Output of a DFT surrogate for materials that may not exist

Crystal  Theory  Remark  Young's modulus [GPa]
Al₀.₆₈Zn₀.₂₂Si₀.₁O₁.₄₄ glass  ML-r2SCAN+rVV10  a learned potential made the glass  129
Ag₀.₄₁Te₀.₄₂Se₀.₁₇ glass  ML-r2SCAN+rVV10  a learned potential made the glass  33.5
Ti₀.₅₄Zr₀.₃₁Hf₀.₁₅O₂ glass  ML-r2SCAN+rVV10  a learned potential made the glass  133
amorphous (HfO2)0.616(Al2O3)0.258(ZnO)0.126  ML-r2SCAN+rVV10  a learned potential made the glass  149
amorphous Ti40Si37Nb23 oxide  ML-r2SCAN+rVV10  a learned potential made the glass  75
Hf₀.₅₂Ta₀.₂₉Al₀.₁₉O₂.₀₅ glass  ML-r2SCAN+rVV10  a learned potential made the glass  133
amorphous Fe75Zr25 oxynitride with 40% N  ML-r2SCAN+rVV10  a learned potential made the glass  124
Ti₀.₈La₀.₂O₁.₉ glass  ML-r2SCAN+rVV10  a learned potential made the glass  112
Nb₀.₇Te₀.₁₂In₀.₁₂Si₀.₀₆O₂.₂₉ glass  ML-r2SCAN+rVV10  a learned potential made the glass  67
amorphous As56Al22B22 oxide  ML-r2SCAN+rVV10  a learned potential made the glass  48.7
Zr₀.₆₉W₀.₁₉Ba₀.₁₂O₂.₀₇ glass  ML-r2SCAN+rVV10  a learned potential made the glass  92
Si₀.₄₇B₀.₂₆Ti₀.₁₅P₀.₁₂O₁.₉₃ glass  ML-r2SCAN+rVV10  a learned potential made the glass  51.5
Ge₀.₁₂As₀.₂₃Te₀.₆₅ glass  ML-r2SCAN+rVV10  a learned potential made the glass  19.5
Ta₀.₃₅Hf₀.₃₃Al₀.₃₂O₂.₀₁₅ glass  ML-r2SCAN+rVV10  a learned potential made the glass  125
amorphous Ti85Si12Zr3 oxynitride with 34% N  ML-r2SCAN+rVV10  a learned potential made the glass  151
SiAlOxNy glass (Si:Al = 96:4, O:N = 58:42)  ML-r2SCAN+rVV10  a learned potential made the glass  147
Sr₀.₅₅W₀.₄₅O₁.₉ glass  ML-r2SCAN+rVV10  a learned potential made the glass  42.4
W₀.₇₆In₀.₁₄Ge₀.₁O₂.₆₉ glass  ML-r2SCAN+rVV10  a learned potential made the glass  40.0
non-crystalline Co₀.₆₇Ga₀.₁₇Zr₀.₁₆  ML-r²SCAN  a learned potential made the glass; the modulus is about 15% above a fully relaxed glass's  130
La₀.₄Ti₀.₃₇Mg₀.₂₃O₁.₅₇ glass  ML-r2SCAN+rVV10  a learned potential made the glass  98
Ti₀.₇Ta₀.₂₈Hf₀.₀₂O₂.₁₄ glass  ML-r2SCAN+rVV10  a learned potential made the glass  111
Si₀.₆₄Al₀.₂₃Ca₀.₁₃O₁.₇₅₅ glass  ML-r2SCAN+rVV10  a learned potential made the glass  74
amorphous Ge29As24Sb6Se41  ML-r2SCAN+rVV10  a learned potential made the glass  26.2
non-crystalline Fe₀.₆₄Co₀.₂₃B₀.₁₃  ML-r²SCAN  a learned potential made the glass; the modulus is about 15% above a fully relaxed glass's  163